Machine-learning estimates, not calculations

| Compound | Method | Remark | Work of separation [J m⁻²] |
|---|---|---|---|
| tetragonal Hf₂Ge(101) on a body-centered cubic vanadium(111) substrate | ML-predicted r²SCAN+rVV10 | - | 3.95 |
| WC-type zirconium monotelluride (11-20) on a hexagonal hafnium(10-11) substrate | ML-predicted r²SCAN+rVV10 | - | 2.53 |
| bct indium(110) on a monoclinic tantalum diarsenide (20-1) substrate | ML-predicted r²SCAN+rVV10 | - | 1.52 |
| lead(001)/PtCoO₂(01−12) (delafossite type) | ML-predicted r²SCAN+rVV10 | this method has passed no lab check, and failed one on pairs that react | 1.34 |
| cubic rubidium hexachlorotellurate (100) on a cubic cesium hexachloroplumbate(IV) (100) substrate | ML-predicted r²SCAN+rVV10 | - | 0.45 |
| iridium(111)/Co-terminated cobalt monosilicide (111) (FeSi type) | ML-predicted r²SCAN+rVV10 | this method has passed no lab check, and failed one on pairs that react | 4.02 |
| rhombohedral nickel carbide (10-14) on an orthorhombic Nb₅B₆(010) substrate | ML-predicted r²SCAN+rVV10 | - | 5.05 |
| orthorhombic V₃B₄(001) on a bct indium(110) substrate | ML-predicted r²SCAN+rVV10 | - | 3.15 |
| tetragonal Ta₂Ni(110) on a CsCl-type VTc(111) substrate | ML-predicted r²SCAN+rVV10 | - | 5.25 |
| tetragonal titanium aluminide (101) on a cubic beryllium sulfide (110) substrate | ML-predicted r²SCAN+rVV10 | this method failed a lab check: work of separation | 1.29 |
| tetragonal Ba₂HfS₄(110) on a tetragonal Sr₄P₂O(110) substrate | ML-predicted r²SCAN+rVV10 | - | 0.9 |
| tetragonal praseodymium oxychloride (001) on a cubic cadmium telluride (100) substrate | ML-predicted r²SCAN+rVV10 | - | 0.21 |
| trigonal Co₂AlSi₂(0001) on a tetragonal iron(II) fluoride (001) substrate | ML-predicted r²SCAN+rVV10 | this method failed a lab check: work of separation | 1.39 |
| fcc copper(111) on a Mn5Si3-type pentatitanium trisilicide (10-10) substrate | ML-predicted r²SCAN+rVV10 | - | 3.51 |
| Fd-3m ScNi2(100) on R-3c ScBO3(10-14) | ML-predicted r²SCAN+rVV10 | this method failed a lab check: work of separation | 1.31 |
| aluminum(001)/N-terminated Ti₃AlN(001) (antiperovskite type) | ML-predicted r²SCAN+rVV10 | this method has passed no lab check, and failed one on pairs that react | 2.32 |
| face-centered cubic platinum(111) on a Cu3Au-type VIr₃(110) substrate | ML-predicted r²SCAN+rVV10 | - | 4.69 |
| orthorhombic titanium digermanide (010) on a cubic LiZn(111) substrate | ML-predicted r²SCAN+rVV10 | - | 1.59 |
| Ce(001) on ZrN(001) (rock salt structure) | ML-predicted r²SCAN+rVV10 | this method has passed no lab check, and failed one on pairs that react | 2.47 |
| rutile-type iridium oxide (101) on a cubic ScPt(110) substrate | ML-predicted r²SCAN+rVV10 | - | 4.03 |
| MgCu2-type YPt₂(110) on a cubic potassium chloride (110) substrate | ML-predicted r²SCAN+rVV10 | this method failed a lab check: work of separation | 0.58 |
| body-centered cubic vanadium(110) on a t-HfO₂(101) substrate | ML-predicted r²SCAN+rVV10 | this method failed a lab check: work of separation | 2.6 |
| tetragonal CuAu(001) on a B2 YbIn(100) substrate | ML-predicted r²SCAN+rVV10 | - | 2.79 |
| rhombohedral indium fluoride (0001) on a monoclinic hexaindium heptasulfide (001) substrate | ML-predicted r²SCAN+rVV10 | - | 0.41 |